Task: estimate the ML-DFT-r2SCAN result for amorphous B41Al35Si24 oxide (remark: a learned potential made the glass).
Answer: static relative permittivity 4.79